Estimates for ideal, clean interfaces

At the ML-r²SCAN+rVV10 level, rhombohedral NaScO2(10-14)/hexagonal BeO(11-20) shows a work of separation of 1.79 J/m².

At the ML-r²SCAN+rVV10 level, cubic ScPt(111)/cubic ZrO2(111) (remark: this method failed a lab check: work of separation) shows a work of separation of 1.42 J/m².

At the ML-r²SCAN+rVV10 level, cubic LiGa(110)/orthorhombic RbO(011) (remark: this method failed a lab check: work of separation) shows a work of separation of 0.52 J/m².

At the ML-r²SCAN+rVV10 level, monoclinic NbAs2(001)/tetragonal NbTe4(111) shows a work of separation of 1.97 J/m².

According to ML-r²SCAN+rVV10, cubic LaPd3(100)/orthorhombic AuSn4(010) has a work of separation of 2.69 J/m².

According to ML-r²SCAN+rVV10, tetragonal Nb4N5(100)/tetragonal Ba3In2O6(001) (remark: this method failed a lab check: work of separation) has a work of separation of 1.68 J/m².

At the ML-r²SCAN+rVV10 level, Pm-3m CsBr(110) on Fd-3m C(100) shows a work of separation of 0.62 J/m².

At the ML-r²SCAN+rVV10 level, cubic V(110)/orthorhombic Co2Si(001) shows a work of separation of 5.35 J/m².